Read every value below as a machine-learned estimate of what the stated method would give, not as a calculation or measurement. Some random noise has been added.

Surrogate HSE06 binding energy (drop in energy from two distant neutral defects to one neutral pair) for a defect pair in SrTiO3 (I4/mcm) with a single Mo interstitial next to substitutional Bi on the Sr site: 1.78 eV.
Surrogate HSE06 puts the pair binding energy (neutral charge states, negative if unbound) for a defect pair in quartz-type GeO2 with the Au_i defect next to the N_O substitutional defect at 2.4 eV.
Turning to an interstitial Ta atom and the Cl_i defect side by side in Si, the surrogate HSE06 neutral-pair binding energy amounts to 0.7 eV.
In the case of the Cr interstitial next to Pt on the Ge sublattice in germanium, the binding energy (neutral pair relative to its separate neutral parts, positive if bound) from surrogate HSE06 is 1.6 eV.
Within surrogate HSE06, the pair binding energy (energy of the isolated neutral defects minus that of the neutral pair) for the first-neighbour pair formed by Ni at an interstitial site and a single Zr interstitial in Ge comes to 1.17 eV.
Going by surrogate r2SCAN, the separation energy per unit area (after relaxation, impurity kept on the side that minimizes the energy) for the CoAl(110)/Mo-ended Mo3Si(001) (A15 structure) stack with 0.62 ML of Si between the layers (remark: not checked against measurements) should be 3.3 J/m2.
Here the pairwise binding energy for a single Pt interstitial adjacent to one Pt atom in place of a host Al atom in Al2O3 (R-3c) (remark: all defects neutral) is given by surrogate HSE06 as 1.84 eV.
The surrogate HSE06 number for the binding energy (energy released when two neutral defects form a neutral pair) of In2O3 containing P on the O sublattice and the Nb-on-In substitution as nearest neighbours is 0.8 eV.
